Learned estimates of DFT results for possibly hypothetical materials.

DyCl3(001) (Cmcm)/BaCu2O2(001) (I41/amd) stack; ML-r²SCAN+rVV10 with HSE06 band edges (remark: 4f levels left out); valence offset (film less substrate): -3.65 eV